Machine-learning estimates for real and hypothetical materials (not calculations):

Formula & Space group & System & Functional & Remark & Result \\
\hline
amorphous Ag4Se96 & - & - & ML-r2SCAN+rVV10 & a learned potential made the glass & material density 4.45 g/cm^3 \\
orthorhombic MgAg3Ga2 & No. 65 & (010) surface plane & ML-DFT-r2SCAN & - & work function Φ 4.37 eV \\
fcc Ni & - & dilute Hg solute & ML-DFT-r2SCAN & - & solution energy relative to the elemental solute 1.46 eV \\
triclinic EuY3(PO4)4 & No. 1 & - & ML-DFT-r2SCAN & - & effective mass of holes 13.5 m0 \\
amorphous Al36.2Ge3.1O60.6 & - & - & ML-r2SCAN+rVV10 & a learned potential made the glass & E-modulus 160 GPa \\
P dissolved in Co at 450 K & - & - & ML-DFT-r2SCAN & - & segregation free energy at grain boundaries (ΔF_seg) -0.90 eV \\
rhombohedral N2NiSn4 & No. 166 & - & ML-r2SCAN+rVV10 & - & shear modulus of elasticity 40.2 GPa \\
AlP0.5625As0.4375/AlP0.9375As0.0625, strained to GaAs (001) & - & - & ML-HSE06 with spin–orbit coupling & this method failed a lab check & Ec(AlAs0.0625P0.9375) - Ec(AlAs0.4375P0.5625) -0.16 eV \\
SrZrO3/SrSnO3 on KTaO3(001) & - & - & an ML model of a dielectric-dependent hybrid with spin–orbit coupling & this method failed a lab check & Ev(SrZrO3) - Ev(SrSnO3) 0.21 eV \\
CdSnAsP & I212121 & (103) surface & ML-DFT-r2SCAN & - & γ_surf 0.67 J/m2 \\
triclinic Sr6Ca12B2Pt6N & No. 1 & (110) surface plane & ML-r2SCAN+rVV10 & - & work function Φ 2.70 eV \\
cubic In3Cs & No. 221 & (110) surface plane & ML-DFT-r2SCAN & - & work function Φ 2.62 eV \\
trigonal Ni2(PO4)Br & No. 164 & - & ML-r2SCAN+U & without LO-TO splitting & highest-frequency Γ mode without LO–TO splitting 1133 1/cm \\
tetragonal Ag2HgSnSe4 & No. 121 & - & ML-r2SCANh & - & estimated VBM–CBM gap 0.30 eV \\
orthorhombic Te2Mo3SeS9 & No. 62 & - & ML-DFT-r2SCAN & - & mean κ_lat at 300 K with no phonon–isotope scattering (r2SCAN phonon BTE) 3.19 W m⁻¹ K⁻¹ \\
ZnSe(110) (F-43m)/CaZnF4(001) (I4_1/a) junction & - & - & ML-r2SCAN+rVV10 with HSE06 band edges & - & Ev(ZnSe) - Ev(CaZnF4) 4.61 eV \\
Ca2NCl & R-3m & - & ML-DFT-r2SCAN & without LO-TO splitting & highest-frequency Γ mode without LO–TO splitting 449 1/cm \\
cubic KLi2BO3 & No. 216 & - & ML-DFT-r2SCAN & - & electron band mass 0.58 m0 \\
triclinic CuHgCdZnAlTe5 & No. 1 & - & ML-r2SCAN+rVV10 & - & bulk modulus K 49.7 GPa \\
monoclinic AgTi(HF2)F4 & No. 15 & - & ML-HSEsol & - & estimated VBM–CBM gap 3.63 eV \\
tetragonal Be6Cu3B3Se4Br8 & No. 121 & - & ML-DFT-r2SCAN & - & formation enthalpy -0.65 eV/atom \\
amorphous Sb60S33Se7 & - & - & ML-r2SCAN with HSE06's shift & a learned potential made the glass; this method failed a lab check & estimated Tauc bandgap Eg 0.61 eV \\
InGaTe3 & P21/c & - & ML-DFT-HSE06 & - & estimated VBM–CBM gap 1.30 eV \\
amorphous Mg23.1Nb15.4O61.5 & - & - & ML-r2SCAN+rVV10 & a learned potential made the glass & material density 4.16 g/cm^3 \\